Surrogate-model predictions (not calculations).

Within ML-HSE06 + SOC, In0.1875Al0.8125Sb/InAs0.625P0.375 on GaSb(001) is found to have a predicted first layer's gap of 1.31 eV.